Within ML-DFT (r2SCAN), MnCoIrGe (F-43m) is found to have a longitudinal speed of sound of 5.18 km s⁻¹.
Within ML-r²SCAN+rVV10, Ga3AsSe3 (Cm) is found to have an elastic constant C44 of 33.8 GPa.